A fitted model's guesses for known or invented materials (not simulated directly).

With ML-HSE, we obtain for monoclinic LuScAl₂O₆ in No. 11 (remark: without LO-TO splitting) a highest zone-center phonon frequency of 760 cm⁻¹.
Calculations on amorphous Zr₀.₄₅Hf₀.₃₂Ta₀.₂₃O₂.₁₂ with ML-r²SCAN (remark: a learned potential made the glass) yield a static dielectric constant of 21.2.